| formula | space group | method | result |
|---|---|---|---|
| intermetallic Ca2YSc3Sn4 | I4mm, #107 | ML-r2SCAN meta-GGA | states at Fermi level 0.35 per eV per atom |
| Zr3Ni2PdAl3 | P-62m | ML-r2SCAN meta-GGA | interband ε2 (3 eV) 14 |
| BiO6SnTiTl | R3m, #160 | ML-r2SCAN meta-GGA | electronic polarisability 20 Å³ per formula unit |
| Ca2La2CoMo2O12 | R-3m | ML-r2SCAN+U shifted to the HSE06 gap | refractive index at 589 nm (across c) 2.5 |